Surrogate-model predictions

{"compound": "AgMg(110) on NiSi(210) (MnP structure)", "method": "ML-estimated r²SCAN+rVV10", "remark": "this method has passed no lab check, and failed one on pairs that react", "work of separation [J m-2]": 2.43}
{"compound": "ScRh3(100) [Pm-3m] on Cu6Sn5(001) [C2/c]", "method": "ML-estimated r²SCAN+rVV10", "work of separation [J m-2]": 3.61}
{"compound": "Fd-3m MgCu2(111) on P-4m2 AlInAs2(001) [zincblende (100)]", "method": "ML-estimated r²SCAN+rVV10", "remark": "this method failed a lab check: work of separation", "work of separation [J m-2]": 1.62}
{"compound": "NbN(10-10) [P-6m2] on TiAl(101) [P4/mmm]", "method": "ML-estimated r²SCAN+rVV10", "work of separation [J m-2]": 3.25}